All values below are estimates from a machine-learned model of what the named method would give, not calculations or measurements. Some random noise has been added.

We report the surrogate DFT-HSE06 association energy (neutral defects, energy released on pairing) for the Ca_Ge-W_i associate in zinc-blende Si0.5Ge0.5 (ordered arrangement of the alloy atoms) as about 1.9 eV.
Based on surrogate DFT-HSE06, the interstitial trapping energy for the sulfur interstitial bound to a vacant site bordered by two Bi in substitutional positions in diamond cubic Si (Fd-3m) (remark: all defects neutral) is estimated at about 3.03 eV.
Applied to the In (101)-on-N-terminated TaN (0001) (tungsten carbide structure) interface carrying 7.5 atoms of nitrogen per square nanometre (remark: not checked against measurements), surrogate DFT-r2SCAN gives the work of separation (relaxed separated slabs minus the joined interface, per unit area, with the impurity on its preferred side) as 1.1 J/m^2.
For the binding energy (positive if they attract) (between neutral defects) of the S_Ge-O_i complex in zinc-blende GeSi (an ordered alloy), surrogate DFT-HSE06 yields 1.5 eV.
